Estimates, from a fitted model

Columns: ML-estimated work function [eV]; ML-estimated highest phonon frequency [cm^-1]; ML-estimated hardness [gigapascals]
Si0.95Br0.05: 4.76 526 7.6
NiSnS2: 4.87 344 1.9
V5Se8: 4.98 311 3.9
Ca4Zr3S10: 4.58 384 3.0
ZrSe0.41S1.59: 5.29 330 2.3
I41/amd Ca4Ir: 2.70 196 1.1
SbTeCl: 5.17 224 0.8
TlBO3: 5.90 1261 4.8
Nd0.71Ca0.29B6: 2.81 1233 29
La0.3Sr0.7B6: 2.53 1172 30
hexagonal Zn0.04Cd0.96O (P63mc, No. 186): 4.92 458 3.5
YbSm3Rh: 2.71 140 1.5
PrFe2: 2.88 241 3.6
tetragonal ZnBi2O4 (P4/ncc, No. 130): 5.15 624 3.3
YAgGe: 3.61 213 4.0
PtBi2O4: 5.13 616 3.3
orthorhombic Ag2HgGeS4 (Pmn21, No. 31): 5.53 403 1.5
orthorhombic ZnRh3 (Imm2, No. 44): 4.86 238 2.2
Sn0.75In0.25: 4.18 121 0.47
PtMnO2: 4.89 654 7.5
Re2Bi2Se2S5: 4.96 375 2.0
Yb2BeS4: 4.62 507 3.9
Rh0.3Ge0.7: 4.69 293 6.8
PbBi0.6Sb1.4Te4: 5.10 151 0.56